Estimated by a model fitted to DFT

ML-r2SCAN+rVV10 gives Im-3m Li(100) on R-3c AlF3(10-11) (remark: this method failed a lab check: work of separation) a W$_{sep}$ of 1.37 J/m2. ML-r2SCAN+rVV10 gives tetragonal gold(I) iodide (001) with a cubic rubidium oxide (111) overlayer a W$_{sep}$ of 0.41 J/m2. ML-r2SCAN+rVV10 predicts that orthorhombic calcium metaniobate (100) with an orthorhombic lanthanum indate (110) overlayer has a W$_{sep}$ of 1.54 J/m2. ML-r2SCAN+rVV10 predicts that I41md TaAs(101) on Cmce Ga(001) has a W$_{sep}$ of 1.85 J/m2.